Rough figures, taken from calculations and perturbed at random

| Formula | Space group | System | Functional | Transition level above valence band (+1/-1) [eV] |
|---|---|---|---|---|
| alpha-Al2O3 | R-3c | Ga_Al substitutional defect immediately neighbouring F occupying one O site | approximate HSE06 | 6.61 |